{"formula": "Cs3RbHfTh3Se8F4", "sg": "P-1", "xc": "ML-r2SCAN+rVV10 and HSE06", "low-frequency dielectric constant": 10.2}
{"formula": "Gd2Pt2O7", "sg": "Fd-3m", "xc": "ML-r2SCAN and HSE06", "low-frequency dielectric constant": 14.1}
{"formula": "SiAsS", "sg": "C2/m", "xc": "ML-r2SCAN and r2SCAN+rVV10", "low-frequency dielectric constant": 8.0}
{"formula": "Na3FeO3", "sg": "P21/c", "xc": "ML-r2SCAN+U+rVV10 and HSE06", "low-frequency dielectric constant": 7.7}
{"formula": "BaSr2La3N3O3", "sg": "Pc", "xc": "ML-r²SCAN", "low-frequency dielectric constant": 53.5}
{"formula": "Lu6Nb2Mo3Pb4WO30", "sg": "P-1", "xc": "ML-r²SCAN", "low-frequency dielectric constant": 32.2}
{"formula": "Ca2ScGaS5", "sg": "Cmc21", "xc": "ML-r2SCAN and r2SCAN+rVV10", "low-frequency dielectric constant": 15.1}
{"formula": "spinel ZnRh2O4", "xc": "ML-r²SCAN", "low-frequency dielectric constant": 10.4}